Surrogate-model predictions

| Compound | Method | Remark | Work of separation (WoS) [J m⁻²] |
|---|---|---|---|
| P4/mbm Hf3Ge2(111) on Fm-3m NaCl(100) | ML-r2SCAN+rVV10 | this method failed a lab check: work of separation | 0.51 |
| Fd-3m Si(100) on Pnnm OsP2(101) | ML-r2SCAN+rVV10 | - | 2.55 |
| Pm-3m CuAu3(100) on Fm-3m PbF2(110) | ML-r2SCAN+rVV10 | this method failed a lab check: work of separation | 0.62 |
| ZrRh3(111) [Pm-3m]/Au(100) [Fm-3m] stack | ML-r2SCAN+rVV10 | - | 3.42 |
| NiMnSb(110) [F-43m]/TiC(100) [Fm-3m] stack | ML-r2SCAN+rVV10 | - | 2.11 |
| AlAs(110) [F-43m]/AgIn5Se8(001) [P-42m] stack | ML-r2SCAN+rVV10 | - | 0.27 |
| Nb5B6(010) [Cmmm]/TiS3(10-1) [P21/m] stack | ML-r2SCAN+rVV10 | this method failed a lab check: work of separation | 3.98 |
| Nb3Si2(100) [P4/mbm]/Ir(110) [Fm-3m] stack | ML-r2SCAN+rVV10 | - | 5.76 |
| W(100) [Pm-3n]/Zn3Mo2O9(101) [P21/m] stack | ML-r2SCAN+rVV10 | this method failed a lab check: work of separation | 2.03 |
| I4/mmm In(001) on Pna21 CdP2(100) | ML-r2SCAN+rVV10 | this method failed a lab check: work of separation | 0.81 |
| Er(10-10) [P63/mmc]/TaN(10-10) [P-62m] stack | ML-r2SCAN+rVV10 | - | 4.09 |
| HoTl(100) [Pm-3m]/Mg4Ta2O9(0001) [P-3c1] stack | ML-r2SCAN+rVV10 | this method failed a lab check: work of separation | 1.72 |
| NbRu(110) [P4/mmm]/Cr3C2(001) [Pnma] stack | ML-r2SCAN+rVV10 | - | 5.32 |
| P63/mcm Zr5Al3C(10-10) on R-3 Mo3Te4(11-20) | ML-r2SCAN+rVV10 | - | 1.71 |
| Ta(100) [Im-3m]/Nb3S4(10-10) [P63/m] stack | ML-r2SCAN+rVV10 | - | 3.04 |
| Pm-3m NbO(100) on Fm-3m NdS(100) | ML-r2SCAN+rVV10 | - | 2.29 |
| SrAg5(10-10) [P6/mmm]/CaSnO3(01-12) [R-3] stack | ML-r2SCAN+rVV10 | this method failed a lab check: work of separation | 1.58 |
| WSi2(001) [I4/mmm]/BaNb7O9(001) [P4/mmm] stack | ML-r2SCAN+rVV10 | - | 1.52 |
| Ti3B4(001) [Immm]/LiF(100) [Fm-3m] stack | ML-r2SCAN+rVV10 | this method failed a lab check: work of separation | 0.62 |
| R-3m Sr2NBr(10-14) on P63/mmc BN(0001) | ML-r2SCAN+rVV10 | - | 0.33 |
| LuRh2(100) [Fd-3m]/Xe(111) [Fm-3m] stack | ML-r2SCAN+rVV10 | this method failed a lab check: work of separation | 0.27 |
| LaZn5(10-10) [P6/mmm]/NiSi2(111) [Fm-3m] stack | ML-r2SCAN+rVV10 | - | 2.44 |
| Fm-3m PtIn2(111) on R3m InSe(0001) | ML-r2SCAN+rVV10 | this method failed a lab check: work of separation | 0.38 |
| Co2B(101) [I4/mcm]/LiO(0001) [P63/mmc] stack | ML-r2SCAN+rVV10 | this method failed a lab check: work of separation | 0.87 |